Estimated by a model fitted to DFT

* Au (111) on top of Ca₃AsN (110): estimated r2SCAN+rVV10 (remark: this method failed a lab check: work of separation) ideal work of separation 1.37 J/m²
* Fm-3m YH2(111) on I4/mcm Hf2Si(101): estimated r2SCAN+rVV10 ideal work of separation 2.08 J/m²
* AuZn (110) on top of SrS (100): estimated r2SCAN+rVV10 (remark: this method failed a lab check: work of separation) ideal work of separation 0.75 J/m²
* Dy (101̄0) on top of Mo₃Ge (100): estimated r2SCAN+rVV10 ideal work of separation 3.43 J/m²
* Pbcn V2C(111) on Im-3m Ta(100): estimated r2SCAN+rVV10 ideal work of separation 4.86 J/m²
* Ni (111) bonded to SrVO₃ (110): estimated r2SCAN+rVV10 (remark: this method has passed no lab check, and failed one on pairs that react) ideal work of separation 1.48 J/m²
* Cu (111) bonded to Y-terminated YB₂ (112̄1): estimated r2SCAN+rVV10 (remark: this method has passed no lab check, and failed one on pairs that react) ideal work of separation 2.15 J/m²
* NbAu₂ (101̄1) on top of Mg₂GeO₄ (110): estimated r2SCAN+rVV10 (remark: this method failed a lab check: work of separation) ideal work of separation 2.01 J/m²
* KNbO₃ (100) on top of AlP (110): estimated r2SCAN+rVV10 ideal work of separation 0.43 J/m²
* SrRuO₃ (010) on top of VIr₃ (100): estimated r2SCAN+rVV10 ideal work of separation 4.78 J/m²
* Co₂Si (101) on top of RbSmSe₂ (101̄4): estimated r2SCAN+rVV10 (remark: this method failed a lab check: work of separation) ideal work of separation 1.5 J/m²
* Nb₃Ge (100) on top of CaHCl (001): estimated r2SCAN+rVV10 (remark: this method failed a lab check: work of separation) ideal work of separation 0.65 J/m²